ML estimates for known or invented materials:

SrSF (C2/m) by ML-r²SCAN+U => net spin moment 0.000 Bohr magnetons per atom
tetragonal Bi1 Cu1 Ge1 Mg1 S7 Si1 (I-4), 300 K by ML-DFT-r2SCAN => κL 1.41 W/m·K
CaPdOS (P63mc) by ML-r²SCAN shifted to the HSE06 gap => birefringence Δn at long wavelengths 0.59
hexagonal auric sulfide (P61) by ML-r²SCAN+rVV10 and r²SCAN => longitudinal piezoelectric e constant maximised over direction 0.18 C m⁻²